ML estimates for known or invented materials (not calculations).

ML-r2SCAN+rVV10 shifted to the HSE06 gap predicts that monoclinic Rb3Ca2PaS6 (rubidium calcium protactinium sulfide) (#12) has a predicted absorption onset relative to the band gap of 0.228 eV.

ML-r2SCAN+rVV10 shifted to the HSE06 gap predicts that monoclinic N10H24Br2GeP2 (#15) has a predicted absorption onset relative to the band gap of 0.159 eV.

ML-r2SCAN shifted to the HSE06 gap predicts that hexagonal ScHSe (#187) has a predicted absorption onset relative to the band gap of 0.227 eV.

ML-r2SCAN+rVV10 shifted to the HSE06 gap gives orthorhombic MgIn2Se4 (magnesium indium selenide) (#63) a predicted absorption onset relative to the band gap of 0.322 eV.